CaInSn2 [P4/mmm] | ML-DFT-r2SCAN | Drude plasma frequency: 7.28 eV